{"formula": "Mg1 S3 Zn2", "sg": "Fdd2, no. 43", "case": "at 300 K", "xc": "ML-r2SCAN+rVV10", "heat-capacity-weighted anharmonic linewidth (% of frequency)": 1.18}
{"formula": "Ba2 O6 Sr1 Ti1", "sg": "I4/m, no. 87", "case": "at 300 K", "xc": "ML-DFT-r2SCAN", "heat-capacity-weighted anharmonic linewidth (% of frequency)": 7.83}
{"formula": "Nb3 O6 Zr1", "sg": "R-3, no. 148", "case": "at 300 K", "xc": "ML-r2SCAN+U", "heat-capacity-weighted anharmonic linewidth (% of frequency)": 1.10}
{"formula": "Ca1 O3 Sr1 Zn1", "sg": "C2/m, no. 12", "case": "at 300 K", "xc": "ML-DFT-r2SCAN", "heat-capacity-weighted anharmonic linewidth (% of frequency)": 3.27}
{"formula": "Ho1 Na1 O12 P4", "sg": "C2/c, no. 15", "case": "at 300 K", "xc": "ML-DFT-r2SCAN", "heat-capacity-weighted anharmonic linewidth (% of frequency)": 2.57}
{"formula": "Be1 Cl6 Cs2 Cu1", "sg": "P4/nmm, no. 129", "case": "at 300 K", "xc": "ML-r2SCAN+U+rVV10", "heat-capacity-weighted anharmonic linewidth (% of frequency)": 5.73}
{"formula": "Ta2Fe4GaAl", "sg": "P4/mmm", "case": "at 300 K", "xc": "ML-DFT-r2SCAN", "heat-capacity-weighted anharmonic linewidth (% of frequency)": 0.32}
{"formula": "Ca2WO3F4", "sg": "Cc", "case": "at 300 K", "xc": "ML-DFT-r2SCAN", "heat-capacity-weighted anharmonic linewidth (% of frequency)": 4.33}